Estimates for ideal, clean interfaces

1. film of hexagonal Zr5Al3C (10-10) on cubic ZrOS (110): ML-predicted r²SCAN+rVV10 (remark: this method failed a lab check: work of separation) work of separation 2.12 J/m2
2. film of bcc V (110) on orthorhombic YGe (010): ML-predicted r²SCAN+rVV10 work of separation 3.5 J/m2
3. film of fcc Au (110) on tetragonal Pd4S (001): ML-predicted r²SCAN+rVV10 work of separation 2.72 J/m2
4. Sn(100) on Si-ended Mo3Si(110) (A15 structure): ML-predicted r²SCAN+rVV10 (remark: this method has passed no lab check, and failed one on pairs that react) work of separation 1.48 J/m2
5. film of cubic LuPd (100) on NaCl-type ThGe (100): ML-predicted r²SCAN+rVV10 work of separation 2.23 J/m2
6. film of fcc Pt (111) on hexagonal AuSn (10-11): ML-predicted r²SCAN+rVV10 work of separation 2.81 J/m2
7. O-terminated PtCoO2 (0001)–Ta (110) interface: ML-predicted r²SCAN+rVV10 (remark: this method has passed no lab check, and failed one on pairs that react) work of separation 5.25 J/m2
8. film of cubic LaPd3 (100) on monoclinic Ag2SiS3 (001): ML-predicted r²SCAN+rVV10 (remark: this method failed a lab check: work of separation) work of separation 1.52 J/m2
9. film of orthorhombic HfTe5 (010) on cubic CoAl (110): ML-predicted r²SCAN+rVV10 work of separation 1.14 J/m2
10. film of cubic TaC (100) on orthorhombic Cu2SnTe3 (101): ML-predicted r²SCAN+rVV10 work of separation 1.05 J/m2
11. film of cubic GaN (100) on zinc-blende ZnTe (110): ML-predicted r²SCAN+rVV10 work of separation 1.8 J/m2
12. film of TiO2 (101) [I41/amd] on pyrite-type RuTe2 (110): ML-predicted r²SCAN+rVV10 work of separation 0.31 J/m2
13. film of cubic HoTe (100) on rock-salt NaI (100): ML-predicted r²SCAN+rVV10 (remark: this method failed a lab check: work of separation) work of separation 0.55 J/m2
14. Cmcm CaSO4(001) on P-31m InSiTe3(0001): ML-predicted r²SCAN+rVV10 work of separation 0.23 J/m2
15. film of orthorhombic BaTiO3 (010) on δ-UO3 (100): ML-predicted r²SCAN+rVV10 work of separation 1.59 J/m2
16. Pm-3m FeNi3(110) on Pm-3m CsBr(110): ML-predicted r²SCAN+rVV10 (remark: this method failed a lab check: work of separation) work of separation 0.59 J/m2
17. film of hexagonal WB2 (0001) on δ-NbN (100): ML-predicted r²SCAN+rVV10 work of separation 3.45 J/m2
18. La(111) on Sc-ended ScB2(11−21) (aluminium diboride structure): ML-predicted r²SCAN+rVV10 (remark: this method has passed no lab check, and failed one on pairs that react) work of separation 2.02 J/m2
19. Fm-3m Pb(110) on Immm Ti3B4(001): ML-predicted r²SCAN+rVV10 work of separation 2.06 J/m2
20. film of cubic LaMg (100) on chalcopyrite CaGeN2 (001): ML-predicted r²SCAN+rVV10 (remark: this method failed a lab check: work of separation) work of separation 2.99 J/m2
21. film of cubic InP (111)B on rhombohedral Fe2O3 (0001): ML-predicted r²SCAN+rVV10 work of separation 1.47 J/m2
22. film of trigonal Ti3O (10-10) on rhombohedral AlF3 (01-12): ML-predicted r²SCAN+rVV10 (remark: this method failed a lab check: work of separation) work of separation 1.06 J/m2
23. film of rhombohedral B13C2 (01-12) on hexagonal HfB2 (11-20): ML-predicted r²SCAN+rVV10 work of separation 4.74 J/m2
24. film of B2 TiTc (111) on fluorite-type NiSi2 (110): ML-predicted r²SCAN+rVV10 work of separation 4.52 J/m2